{"formula": "copper ruthenium fluoride (CuRuF6)", "sg": "R-3", "xc": "ML-HSE06", "predicted electronic band gap [eV]": 1.8}
{"formula": "GaNb gate electrode on a-Al2O3", "xc": "ML-r2SCAN", "remark": "a learned potential made the glass; this method failed a lab check", "effective work function (EWF) [eV]": 4.2}
{"formula": "Sc6Nb3N8", "sg": "P-31m", "case": "(2-1-12) surface", "xc": "ML-r2SCAN", "surface energy [J/m²]": 1.7}
{"formula": "Ru3Sc gate electrode on a-HfO2", "xc": "ML-r2SCAN", "remark": "a learned potential made the glass", "W_sep (unrelaxed) [J/m²]": 3.4}
{"formula": "melt-quenched amorphous Ir57Si12Te12Se19", "xc": "ML-HSE06", "remark": "a learned potential made the glass", "predicted bandgap without tail states [eV]": 2.5}
{"formula": "melt-quenched amorphous (In2O3)0.508(SiO2)0.246(MgO)0.215(Ga2O3)0.031", "xc": "ML-r2SCAN", "remark": "a learned potential made the glass", "static relative permittivity": 13}
{"formula": "La3AgGa2 intermetallic", "sg": "P4/mmm", "xc": "ML-r2SCAN", "formation enthalpy [eV/atom]": -0.5}
{"formula": "ordered NiGe0.75Si0.25", "sg": "Pm", "xc": "ML-r2SCAN", "ħω_p [eV]": 5.2}
{"formula": "Al18Cu10Ir5Pt3 intermetallic", "sg": "R-3", "xc": "ML-HSE06", "predicted electronic band gap [eV]": 0.0}
{"formula": "LiTl2AsBr6", "sg": "P-1", "xc": "ML-r2SCAN and r2SCAN+rVV10", "electronic contribution to the dielectric constant": 5.1}
{"formula": "melt-quenched amorphous Ti12B49C13H26 (1.770 g/cc)", "xc": "ML-r2SCAN+rVV10", "remark": "a learned potential made the glass", "formation energy per atom (E_form) [eV/atom]": -0.1}
{"formula": "Mg2InNi5Bi14Pd2O48", "sg": "P2", "xc": "ML-r2SCAN+U", "shear modulus G [GPa]": 66}
{"formula": "SrCr2O7 (strontium dichromate)", "sg": "P42/nmc", "case": "at a temperature of 300 K", "xc": "ML-r2SCAN", "lattice thermal conductivity without isotope scattering [W m-1 K-1]": 1.0}
{"formula": "W4AsSe4", "sg": "I4/mcm", "case": "(100) surface", "xc": "ML-r2SCAN", "E_vac − EF [eV]": 5.1}
{"formula": "Al2CrIn3Au7", "sg": "I222", "xc": "ML-r2SCAN", "formation enthalpy [eV/atom]": -0.2}
{"formula": "sodium barium hydride (NaBaH3)", "sg": "R-3m", "xc": "ML-r2SCAN", "electronic part of the relative permittivity at the r²SCAN level": 3.6}
{"formula": "RhPt7Cu4 intermetallic", "sg": "P-3m1", "xc": "ML-r2SCAN", "predicted electronic band gap [eV]": 0.0}
{"formula": "SrIr(PO4)2", "sg": "C2/m", "xc": "ML-r2SCAN+U and HSE06", "electronic contribution to the dielectric constant": 3.4}
{"formula": "La2PtAg intermetallic", "sg": "P4mm", "xc": "ML-r2SCAN", "bulk modulus [GPa]": 61}
{"formula": "melt-quenched amorphous (HfO2)0.6(SiO2)0.36(ZrO2)0.04", "xc": "ML-r2SCAN+rVV10", "remark": "a learned potential made the glass", "density [g/cm³]": 6.6}
{"formula": "InAlSb2", "sg": "R3m", "case": "interstitial H, in the growth that favours it most", "xc": "ML-r2SCAN with HSE06 band edges", "remark": "further charges may be stable", "defect formation energy with EF halfway between the VBM and CBM [eV]": 1.7}
{"formula": "melt-quenched amorphous Ge27As5Sb4Se64", "xc": "ML-r2SCAN+rVV10", "remark": "a learned potential made the glass", "elastic modulus [GPa]": 16}
{"formula": "film of PbSe(100) on Cu2ZnSnS4(100)", "xc": "ML-r2SCAN+rVV10", "remark": "this method failed a lab check", "interfacial work of separation [J/m²]": 0.4}
{"formula": "largely disordered La on amorphous ZrO2", "xc": "ML-r2SCAN", "remark": "a learned potential made the glass; this method failed a lab check", "effective work function (EWF) [eV]": 3.6}
{"formula": "LiVO3", "sg": "R3c", "xc": "ML-r2SCAN", "electronic part of the relative permittivity at the r²SCAN level": 5.7}
{"formula": "alpha-diterbium trisulfide", "case": "at a temperature of 300 K", "xc": "ML-r2SCAN+rVV10", "lattice thermal conductivity without isotope scattering [W m-1 K-1]": 3.2}
{"formula": "calcium manganese vanadium nitride (Ca4MnV3N8)", "sg": "R-3m", "xc": "ML-r2SCAN", "predicted electronic band gap [eV]": 0.0}
{"formula": "potassium magnesium titanium sulfide (K2MgTi2S6)", "sg": "C2/m", "xc": "ML-r2SCAN", "predicted electronic band gap [eV]": 1.2}
{"formula": "NaTlGa2Br8", "sg": "R-3", "xc": "ML-r2SCAN+rVV10", "hole effective mass mh* [mₑ]": 5}
{"formula": "K4CrS4", "sg": "P42/nmc", "xc": "ML-HSE06", "predicted electronic band gap [eV]": 2.3}
{"formula": "barium indium oxide (Ba4In2O7)", "sg": "Cm", "xc": "ML-r2SCAN+U", "me* [mₑ]": 0.4}
{"formula": "melt-quenched amorphous (SiO2)0.63(SrO)0.37", "xc": "an ML model of a learned potential", "density [g/cm³]": 3.2}